ML-r2SCAN+rVV10 predicts that a-(SiO₂)₀.₈₀₅(Al₂O₃)₀.₁₄₉(GeO₂)₀.₀₄₆ (remark: a learned potential made the glass) has a density of 2.40 g/cm³.